Machine-learning estimates, not calculations

compound & theory & remark & ideal work of separation [J m⁻²] \\
\hline
Fm-3m Pd(100) on Pm-3m TiIr3(111) & ML-predicted r2SCAN+rVV10 & - & 4.4 \\
cubic C(100) on SrBi$_{2}$Ta$_{2}$O$_{9}$(100) & ML-predicted r2SCAN+rVV10 & - & 3.93 \\
CrB$_{4}$(100) on GaSb(100) & ML-predicted r2SCAN+rVV10 & this method failed a lab check: work of separation & 2.69 \\
CuAu$_{3}$(110) on Ba$_{3}$MgNb$_{2}$O$_{9}$(10$\bar{1}$2) & ML-predicted r2SCAN+rVV10 & this method failed a lab check: work of separation & 1.22 \\
Ba$_{3}$SnO(110) on ZnSiN$_{2}$(010) & ML-predicted r2SCAN+rVV10 & this method failed a lab check: work of separation & 1.25 \\
Mg(10$\bar{1}$0) on RbSmO$_{2}$(0001) & ML-predicted r2SCAN+rVV10 & this method failed a lab check: work of separation & 0.23 \\
HfO$_{2}$(001) (Pbca) on SiO$_{2}$(001) (I$\bar{4}$2d) & ML-predicted r2SCAN+rVV10 & - & 3 \\
Ti$_{5}$Se$_{4}$(110) on Cu$_{3}$Al(100) & ML-predicted r2SCAN+rVV10 & - & 1.43 \\
ScAl$_{3}$(110) on HfMo$_{2}$(100) & ML-predicted r2SCAN+rVV10 & - & 3.75 \\
PbBi$_{2}$S$_{4}$(001) on LaCuOS(001) & ML-predicted r2SCAN+rVV10 & - & 1.07 \\
CrB$_{4}$(100) on PtSi(011) & ML-predicted r2SCAN+rVV10 & - & 4.08 \\
P213 FeSi(100) on I-42d AgGaSe2(101) & ML-predicted r2SCAN+rVV10 & - & 1.43 \\
Zn(0001)/LaInO$_{3}$(100) stack & ML-predicted r2SCAN+rVV10 & this method failed a lab check: a work of adhesion's change between two substrates & 1.06 \\
SrS(100) on YF$_{3}$(010) & ML-predicted r2SCAN+rVV10 & - & 0.54 \\
A15 W(100) on Pd$_{3}$P$_{2}$S$_{8}$(0001) & ML-predicted r2SCAN+rVV10 & this method failed a lab check: work of separation & 1.82 \\
TiSi$_{2}$(001) (Fddd) on rhombohedral Al$_{2}$O$_{3}$(0001) & ML-predicted r2SCAN+rVV10 & this method failed a lab check: work of separation & 1.46 \\
CoPt(001) on tetragonal YSi$_{2}$(001) & ML-predicted r2SCAN+rVV10 & - & 4.06 \\
PrMg(100) on GaP(110) & ML-predicted r2SCAN+rVV10 & this method failed a lab check: work of separation & 2.18 \\
Ti(0001) on TiC(100) & ML-predicted r2SCAN+rVV10 & - & 4.02 \\
TaTe$_{4}$(110) on Cu(111) & ML-predicted r2SCAN+rVV10 & - & 1.12 \\
YIr$_{2}$(111) on YAlO$_{3}$(110) & ML-predicted r2SCAN+rVV10 & this method failed a lab check: work of separation & 2.2 \\
Mo$_{3}$Ge(100) on TiN(100) & ML-predicted r2SCAN+rVV10 & - & 2.33 \\
Sn(100) on Si3N4(10−10) (β-silicon nitride structure) & ML-predicted r2SCAN+rVV10 & this method failed its lab check & 1.04 \\
RuO$_{2}$(100) on ZrRu(110) & ML-predicted r2SCAN+rVV10 & - & 5.08 \\